compound, symmetry, system, theory, remark, result
Cu2ZnIn, P2/m, -, ML-DFT-r2SCAN, -, estimated band gap Eg 0.00 eV
NaTaO3/Ba0.5Ca0.5TiO3 (substrate: LaAl0.75Y0.25O3(001)), -, -, an ML model of a dielectric-dependent hybrid + spin-orbit coupling, this method failed a lab check, CBO (second layer relative to the first layer) -0.45 eV
Al1 I3 O9, P63, -, ML-DFT-r2SCAN, -, heat of formation -0.83 eV/atom
O6 Sn1 Sr1 W1, P-31c, 300 K, ML-DFT-r2SCAN, -, isotope-pure lattice thermal conductivity (LTC) 4.3 W m-1 K-1
GdB2 on AlGaN2(000-1), -, -, ML-DFT-r2SCAN, -, interface energy -0.14 J m-2
amorphous Hf54La33Ta13 oxide, -, -, ML-DFT-r2SCAN, a learned potential made the glass, static relative permittivity εr 21.2
Ba1 Ge2 Mg1 Sc1, I-4m2, -, ML-DFT-r2SCAN, -, heat of formation -0.65 eV/atom
In0.125Al0.0625Ga0.8125As/InP (substrate: In0.875Al0.125As(001)), -, -, ML-HSE06 + spin-orbit coupling, this method failed a lab check, CBO (second layer relative to the first layer) 0.23 eV